formula & functional & remark & effective work function [eV] \\
\hline
film of crystalline Zr$_3$TiN$_4$ on a-HfSiO$_4$ & ML-r2SCAN & a learned potential made the glass; this method failed a lab check & 3.72 \\
film of crystalline AlTc on a-ZrO$_2$ & ML-r2SCAN & a learned potential made the glass; this method failed a lab check & 3.96 \\
film of crystalline Hf$_3$Tl on a-HfO$_2$ & ML-r2SCAN & a learned potential made the glass; this method failed a lab check & 3.56 \\
film of crystalline Ti$_3$Au on a-Al$_2$O$_3$ & ML-r2SCAN & a learned potential made the glass; this method failed a lab check & 3.85 \\
film of ScV on a-HfO$_2$ & ML-r2SCAN & a learned potential made the glass; this method failed a lab check & 3.35 \\
film of Os$_3$Al on a-Al$_2$O$_3$ & ML-r2SCAN & a learned potential made the glass; this method failed a lab check & 4.23 \\
film of crystalline Ag$_3$Cu on a-ZrO$_2$ & ML-r2SCAN & a learned potential made the glass; this method failed a lab check & 4.16 \\
Ta3Mg on amorphous SiO2 & ML-r2SCAN & a learned potential made the glass; this method failed a lab check & 3.40 \\